Au16Pt7Sn (100) in Cm, no. 8 | ML-r2SCAN | specific surface energy: 1.1 J m-2